* Ru3Mn4 [C2/m]: ML-r2SCAN ΔHf -0.1 eV atom⁻¹
* orthorhombic MgSiSb2 [#52], carbon incorporated on the antimony sublattice: ML-r2SCAN with HSE06 band edges (remark: further charges may be stable) (+/0) charge transition level above the VBM 0.0 eV
* TbFe2SiC [Cmcm], (021) surface: an ML model of the study of adsorption in HSE06+D4 (starting from r2SCAN's structures) energy change on hydrogen adsorption using the HSE06 hybrid functional with Grimme's D4 dispersion -1.0 eV
* ZnSe2 (100) deposited on tetragonal BaTiO3 (100): ML-r2SCAN+rVV10 (remark: this method failed a lab check) work of separation W_sep 0.5 J/m²
* trigonal Al7CsGe7C8N8 [#156], at T = 300 K: ML-r2SCAN isotopically pure lattice thermal conductivity 61 W/m-K
* ZrCr2/SiGe (110) interface: ML-r2SCAN interface energy E_int -0.2 J/m²
* orthorhombic BiSnPt2IrHf2ScSb [#44]: ML-r2SCAN predicted band gap 0.8 eV
* tetragonal Al2CdTe4 [#82], silicon incorporated on the aluminum sublattice: ML-r2SCAN+rVV10 with HSE06 band edges (remark: further charges may be stable) (0/-) charge transition level above the VBM 1.9 eV
* tetragonal MgAs4 [#92], oxygen incorporated on the arsenic sublattice: ML-r2SCAN with HSE06 band edges (remark: further charges may be stable) (+/0) charge transition level above the VBM 0.3 eV
* triclinic V2CuAg2CaO8 [#2], neutral vanadium-site vacancy, V-rich regime: ML-r2SCAN ΔEf 11.5 eV
* junction between KTaO3 and SrZrxSn1−xO3 (x = 0.5), strained to NdScO3 (001): an ML model of a dielectric-dependent hybrid + spin-orbit coupling (remark: this method failed a lab check) Ec(SrZr0.5Sn0.5O3) - Ec(KTaO3) 2.6 eV
* (0001) trigonal Sc12GaZn12Ca5 surface [#162]: ML-r2SCAN work function φ 2.8 eV